Estimates, from a fitted model

For each compound: ML-estimated volume per atom V₀ [Å³ per atom]; ML-estimated bulk modulus [GPa]; ML-estimated melting point [K]; ML-estimated linear thermal expansion coefficient [ppm/K]
lithium cerium bromide Li2CeBr6 (#164), 29 18 768 27.0
intermetallic Gd6Mn2In, 27 47 1223 14.7
CrCs2H12O4F6, 12.0 16 474 26.0
bismuth beryllium hydride BiBe3H9 (#2), 11.0 17 548 21.6
barium lutetium chloride Ba3LuCl9, 29 33 1188 26.9
intermetallic La20Ru11, 28 48 1067 10.9
Ta2Na3AsSe11, 26 22 876 24.4
Co21Al6Sb2, 12.1 160 1406 12.7
KH5Br2O6F4, 12.9 16 383 43.3
PbRb2P2Cl2O6, 18.9 28 979 22.8
Ti2SrP2H8O14, 10.0 56 858 12.0
AlNaC16Cl12O4S24, 23 9 412 28.0
Ag2CoSnS4, 22 55 1087 6.4
GaYRb2Ge4O12, 15.4 74 1495 8.7
Ca0.98Eu0.02PAu, 21 74 1443 15.6
Mg2AgTe4Ga, 31 40 1133 5.9
HRb2YbP2O8, 14.4 52 1313 14.5
calcium samarium germanide CaSm2Ge2, 26 65 1861 13.1
KLa9O24Rh4 (#87), 14.3 120 1838 10.8
barium scandium oxide Ba1.7Sc1.3O4 (#227), 16.3 110 2012 11.0
Gd2B5F21 (#92), 13.0 31 615 16.2
ReSe2F12, 14.9 15 367 31.3
calcium technetium chloride CaTc5Cl8 (#12), 23 32 861 20.0
ytterbium neodymium sulfide YbNdS3, 23 80 1824 11.8
Ba3Ca4O9Au3F5, 15.6 80 1537 14.5
Sr4Fe2S4I5, 30 32 1250 18.8
ZrAu2, 18.3 160 1910 11.0
BaNb0.8Ir0.2CO4, 15.1 66 1431 12.0
TeCd4As2H6O15, 11.5 65 957 11.4
Tm2Se4SO14, 14.3 39 937 19.2
Cd2H9B6N12Br (#62), 10.5 40 834 18.2
F2H2INSi6, 19.2 21 702 17.0